Learned estimates of DFT results for known or invented materials

formula; theory; remark; result
melt-quenched amorphous Sn22Sb33Se45; ML-r2SCAN+rVV10; a learned potential made the glass; Young's modulus E 25.2 GPa
B1 LiF(100) on a tetragonal CuInSe2(101) substrate, coincidence cell 2; ML-r2SCAN+rVV10 with HSE06 band edges; -; band offset VBM(LiF) − VBM(CuInSe2) -4.42 eV